Calculated results with some random noise added

When Ba on Hf's site next to F on O's site in monoclinic HfO2 (space group P21/c) is calculated with approximate HSE06, the (3-/-) thermodynamic transition level above the valence band edge is 5.51 eV.